# Estimates from a network trained on simulations for real and hypothetical materials

| crystal | symmetry | case | theory | remark | result |
|---|---|---|---|---|---|
| CaMn9Au17 | No. 44 | - | ML-DFT-r2SCAN | - | enthalpy of formation -0.3 eV/atom |
| LiCr2Cl6 | No. 162 | - | ML-DFT-HSE06 | - | predicted bandgap energy 0.0 eV |
| Si2GeCl6O3 | P31m | - | ML-r²SCAN+U+rVV10 | - | valence-band hole effective mass 6 m_0 |
| Co4SiSbW2 | No. 10 | W_Si + Si_W antisite pair, charge: 0 | ML-DFT-r2SCAN | - | swap energy ΔE_swap for two nearby atoms 1.1 eV |
| amorphous Zn92Mg8 oxide | - | - | ML-r²SCAN with HSE06's shift | a learned potential made the glass; this method failed a lab check | predicted band gap energy by the Tauc method 2.2 eV |
| Ba3LuB6Ir4 | Pc | - | ML-DFT-r2SCAN | - | predicted bandgap energy 0.0 eV |
| Ba16In3Ga9 | No. 123 | - | ML-DFT-HSE06 | - | predicted bandgap energy 0.0 eV |
| KGd(CO3)2 | No. 26 | (010) facet, from the bulk band edges | ML-DFT-r2SCAN | - | valence band maximum below the vacuum level 6.2 eV |